Estimates, from a fitted model

For each compound: ML-estimated band gap [eV]; ML-estimated Debye θ [kelvins]
Sr0.2Pb0.8F2 = 5.8 240
Zn0.62Cd0.38S = 3.0 280
Rb<sub>3</sub>PW<sub>3</sub>O<sub>13</sub> = 3.3 290
Sr<sub>2</sub>P<sub>4</sub>(TeO<sub>6</sub>)<sub>3</sub> (C2/c, monoclinic) = 4.5 350
KLaSi<sub>0.98</sub>Ge<sub>0.02</sub>Se<sub>4</sub> = 2.9 190
Li<sub>2</sub>Ge<sub>0.95</sub>Sn<sub>0.05</sub>PbS<sub>4</sub> = 2.4 250
Eu2FeGe2Se6O = 1.7 200
SrHo2S4O12 = 5.6 320
As<sub>0.74</sub>Li<sub>0.26</sub> = 1.2 260
Te<sub>2</sub>Os<sub>0.98</sub>Au<sub>0.02</sub> = 0.32 290
Ce<sub>3</sub>PS<sub>5</sub>Br<sub>2</sub> = 2.4 240
BS<sub>0.95</sub>Te<sub>0.05</sub> = 2.9 450
PrTmCuO<sub>3</sub> = 2.5 360
CaLaO<sub>3</sub> = 4.7 400
CaNdAgS<sub>3</sub> = 2.6 280
AgBr<sub>2</sub> = 1.6 130